amorphous As42Al33Mg19Ti6 oxynitride with 33% N | ML-r²SCAN (remark: a learned potential made the glass) | formation energy: -2.00 eV/atom
amorphous S65Sc35 oxide | ML-r²SCAN (remark: a learned potential made the glass) | formation energy: -2.63 eV/atom
melt-quenched amorphous Sb10Te8Se71S11 (at.%) | ML-r²SCAN+D3 (remark: a learned potential made the glass) | formation energy: 0.04 eV/atom
amorphous Ge29S59Te12 | ML-r²SCAN+D3 (remark: a learned potential made the glass) | formation energy: -0.20 eV/atom
melt-quenched amorphous SiO2–MgO–Sc2O3 (49.5 mol% SiO2, 45.3 mol% MgO, 5.3 mol% Sc2O3) | ML-r²SCAN (remark: a learned potential made the glass) | formation energy: -3.01 eV/atom
melt-quenched amorphous Si4Sb14Se82 (at.%) | ML-r²SCAN+D3 (remark: a learned potential made the glass) | formation energy: -0.04 eV/atom
amorphous Ta51Y32Sb17 oxide | ML-r²SCAN (remark: a learned potential made the glass) | formation energy: -2.98 eV/atom
melt-quenched amorphous As11Te48Se41 (at.%) | ML-r²SCAN+D3 (remark: a learned potential made the glass) | formation energy: 0.08 eV/atom
melt-quenched amorphous SiO2–Ta2O5 (90.7 mol% SiO2, 9.3 mol% Ta2O5) | ML-r²SCAN (remark: a learned potential made the glass) | formation energy: -2.93 eV/atom
amorphous Si52Y32Ta16 oxide | ML-r²SCAN (remark: a learned potential made the glass) | formation energy: -3.19 eV/atom
melt-quenched amorphous SiO2–La2O3–TiO2 (63.3 mol% SiO2, 26.6 mol% La2O3, 10.1 mol% TiO2) | ML-r²SCAN (remark: a learned potential made the glass) | formation energy: -3.32 eV/atom
melt-quenched amorphous SiO2–Al2O3–Ta2O5 (75 mol% SiO2, 21.2 mol% Al2O3, 3.8 mol% Ta2O5) | ML-r²SCAN (remark: a learned potential made the glass) | formation energy: -2.96 eV/atom
melt-quenched amorphous Ga16As11Se73 (at.%) | ML-r²SCAN+D3 (remark: a learned potential made the glass) | formation energy: -0.19 eV/atom
amorphous Sr56Si44 oxynitride with 30% N | ML-r²SCAN (remark: a learned potential made the glass) | formation energy: -2.54 eV/atom
melt-quenched amorphous Si0.9Y0.1O1.52N0.29 | ML-r²SCAN (remark: a learned potential made the glass) | formation energy: -2.63 eV/atom
melt-quenched amorphous Ga9As9Se82 (at.%) | ML-r²SCAN+D3 (remark: a learned potential made the glass) | formation energy: -0.07 eV/atom
melt-quenched amorphous Ge26Si18Se56 (at.%) | ML-r²SCAN+D3 (remark: a learned potential made the glass) | formation energy: -0.23 eV/atom
amorphous Sb17Ge37S23Se23 | ML-r²SCAN+D3 (remark: a learned potential made the glass) | formation energy: -0.10 eV/atom
melt-quenched amorphous Mg0.71Si0.29O0.89N0.27 | ML-r²SCAN (remark: a learned potential made the glass) | formation energy: -2.43 eV/atom
melt-quenched amorphous SiO2–MgO (52 mol% SiO2, 48 mol% MgO) | ML-r²SCAN (remark: a learned potential made the glass) | formation energy: -2.92 eV/atom
melt-quenched amorphous Si4As28Te6S62 (at.%) | ML-r²SCAN+D3 (remark: a learned potential made the glass) | formation energy: -0.09 eV/atom
amorphous Ge19As30Te43Se8 | ML-r²SCAN+D3 (remark: a learned potential made the glass) | formation energy: 0.07 eV/atom
melt-quenched amorphous SiO2–Y2O3 (93.6 mol% SiO2, 6.4 mol% Y2O3) | ML-r²SCAN (remark: a learned potential made the glass) | formation energy: -3.01 eV/atom
melt-quenched amorphous Si0.73Ta0.27O1.72N0.28 | ML-r²SCAN (remark: a learned potential made the glass) | formation energy: -2.60 eV/atom
amorphous Ge22Te78 | ML-r²SCAN+D3 (remark: a learned potential made the glass) | formation energy: 0.08 eV/atom
melt-quenched amorphous Ga15Si7Te78 (at.%) | ML-r²SCAN+D3 (remark: a learned potential made the glass) | formation energy: -0.05 eV/atom
amorphous Ga35Al14Te42Se9 | ML-r²SCAN+D3 (remark: a learned potential made the glass) | formation energy: -0.42 eV/atom
amorphous Si49La45Ti6 oxide | ML-r²SCAN (remark: a learned potential made the glass) | formation energy: -3.35 eV/atom
melt-quenched amorphous Si0.56Al0.31La0.13O1.43N0.23 | ML-r²SCAN (remark: a learned potential made the glass) | formation energy: -2.80 eV/atom
amorphous Ti72Mg28 oxynitride with 21% N | ML-r²SCAN (remark: a learned potential made the glass) | formation energy: -2.38 eV/atom
melt-quenched amorphous La0.56Si0.41Ti0.03O1.47N0.16 | ML-r²SCAN (remark: a learned potential made the glass) | formation energy: -3.23 eV/atom
melt-quenched amorphous Ge8Sb6Te26Se60 (at.%) | ML-r²SCAN+D3 (remark: a learned potential made the glass) | formation energy: 0.00 eV/atom